- C8H6Ga2Se2 (P-1): ML-r2SCAN+rVV10 estimated least direct gap 2.94 eV
- Li3Be8Hg2I23 (P63mc): ML-HSE estimated least direct gap 2.88 eV
- K2Al2O(NbO4)2 (P-1): ML-HSE estimated least direct gap 5.74 eV
- SrGaAsF2 (P63mc): ML-HSE estimated least direct gap 2.26 eV